Machine-learning estimates, not calculations

1. AuZn(111) deposited on Cu(110): estimated r²SCAN+rVV10 work of separation 2.9 J/m²